Estimates for ideal, clean interfaces

| Formula | Functional | Remark | Work of separation [J/m²] |
|---|---|---|---|
| Al(001) on WC-ended W2C(110) (ζ-Fe2N structure) | surrogate r²SCAN+rVV10 | this method has passed no lab check, and failed one on pairs that react | 3.35 |
| orthorhombic BaCl$_{2}$(100) on top of tetragonal ScVO$_{4}$(110) | surrogate r²SCAN+rVV10 | - | 0.66 |
| tetragonal SnO$_{2}$(100) on top of tetragonal Ca$_{4}$P$_{2}$O(001) | surrogate r²SCAN+rVV10 | - | 0.94 |
| cubic YPo(100) on top of cubic MgSe$_{2}$(110) | surrogate r²SCAN+rVV10 | this method failed a lab check: work of separation | 2.04 |
| Sn(100) on La2SiO5(100) (X1 oxyorthosilicate structure) | surrogate r²SCAN+rVV10 | this method failed a lab check: a work of adhesion's change between two substrates | 0.67 |
| hexagonal ZrTe(10$\bar{1}$0) on top of tetragonal AgGaTe$_{2}$(101) | surrogate r²SCAN+rVV10 | this method failed a lab check: work of separation | 0.31 |
| Cmcm ZrTe5(010) on I4/mcm AgAuF4(112) | surrogate r²SCAN+rVV10 | this method failed a lab check: work of separation | 0.54 |
| monoclinic Ni$_{3}$Sn$_{4}$(001) on top of trigonal CaZn$_{2}$As$_{2}$(0001) | surrogate r²SCAN+rVV10 | this method failed a lab check: work of separation | 1.06 |